Neural-network predictions for materials that may not exist (not first-principles results)

Compound, Symmetry, Method, Predicted VBM–CBM gap [eV]
La₂PtGa₃, #25, ML-r²SCAN, 0.00